Estimates, from a fitted model

# ML-estimated modulus of compression [GPa]; ML-estimated Young modulus [GPa]; ML-estimated Debye temperature [K]
LaMn₀.₂Ga₀.₈O₃ 170 193 453
Ce₂In₈Os 71 92 199
Ca₃Zn₄Rh 56 71 284
Ba₂InNO₆ 100 124 369
Er₂Ti₂S₇ (Fd-3m) 87 102 323
MnAl₀.₀₀₈₃Zn₀.₁₆₆₇Sn₀.₁₅₈₃C₀.₃₃₃₃ 133 178 398
LaCrO1.5S1.5 117 143 387
Sc0.5Zr0.1F3.9 12.7 22.5 249
Sr₂FeGe₂O₇ 89 87 375
Hf7As4 (C2/m) 137 174 255
Cd₂FeReO₆ 179 145 372
Al₀.₇₇₆Ga₀.₀₂₄Co₆.₃₂W₀.₈₈ 209 265 453
Cs₈V₄Ge₃Se₁₆ 17.3 22.7 139
Ca2FeH6 62 115 585
Sr₂CdSe₃ 46.1 59 219
Ir₄Ge₅ 178 179 243
K0.6Ba0.4Fe2As2 55 80 271
Ca₀.₈₉Bi₀.₁₁O 109 164 510
HfN₀.₄As₀.₄ (Fm-3m) 183 231 298
Ni₀.₂₅Cu₀.₇₅H (P6₃mc) 95 108 410
Rb₂Eu₃NiF₁₃ 52 63 269
GaH (Fm-3m) 28.7 47.5 286
Zr₁₀Al₆N 115 155 348
SiCuMn 111 164 415
Cu2O4Si 96 143 479
Si₃Ni₅ 189 199 462
Ti₂TlC 145 215 433
Zr2CaS 84 112 322
Ta0.06W0.94B (Cmcm) 362 530 548
Ho₂Si₄As₆C 68 107 324
KBi2O3 28.5 44.1 191
Al₇S₁₀ 101 136 516